In place of calculations or measurements, all entries below give a machine-learned model's estimate of what the named method would yield. Some random noise has been added.

If ML-predicted r2SCAN is used for the Ti interstitial placed at the amorphous Ti0.8B0.2O1.63N0.18-on-SiGe(001) interface (remark: an idealized interface; a learned potential made the glass), the resulting interface segregation energy is about -2.7 eV.
Applied to an interstitial C atom at the junction of V3Si and Ge(001) (remark: an idealized interface), ML-predicted r2SCAN gives the segregation energy (final minus initial energy as the dopant leaves the semiconductor interior for the best interface site) as about -3.3 eV.
Estimated dopant segregation energy for interstitial Al at the interface that Si(111) forms with Re (remark: an idealized interface) (ML-predicted r2SCAN): about -1.14 eV.
For the TaGe2 (CrSi2 type)/Si(001) heterointerface hosting interstitial Pd (remark: an idealized interface), the segregation energy (best interface site versus semiconductor bulk, negative values favour pile-up) at the ML-predicted r2SCAN level of theory is -1.4 eV.
Within the ML-predicted r2SCAN approximation, the interfacial dopant segregation energy for one vanadium atom in an interstitial position at the junction of ScNiSi and Si(111) (remark: an idealized interface) takes the value -1.4 eV.
[ML-predicted r2SCAN] The segregation energy per dopant atom for a single Zn interstitial located at the Ge(001)/Zn boundary (remark: an idealized interface) is about -2.2 eV.
In the case of an interstitial Sc atom at the SiGe(110) face beneath a layer of NiSi (remark: an idealized interface), the bulk-to-interface segregation energy from ML-predicted r2SCAN is -2.1 eV.
According to ML-predicted r2SCAN, the segregation energy (best interface site versus semiconductor bulk, negative values favour pile-up) for the B-on-Si substitution at the boundary between Si(110) and a film of Mo2C (ζ-Fe2N type) (remark: an idealized interface) equals -0.8 eV.
The predicted bulk-to-interface segregation energy for the YGe/Si(111) heterointerface hosting an interstitial vanadium atom (remark: an idealized interface), using ML-predicted r2SCAN, is about -1.9 eV.
Going by ML-predicted r2SCAN, the segregation energy (energy change on moving the dopant from inside the semiconductor to its most stable interface site) for Y on SiGe(001) with the Ag interstitial at the interface (remark: an idealized interface) should be -3.3 eV.
The best-site segregation energy (interface minus semiconductor interior) that ML-predicted r2SCAN assigns to substitutional In on the Si site at the boundary between Si(111) and a film of Mo3P (remark: an idealized interface) is -1.4 eV.
